Surrogate-model predictions

[ML-predicted r2SCAN+rVV10] Ti₂O₃ (0001) on an YZn (110) substrate: ideal work of separation = 2.12 J/m2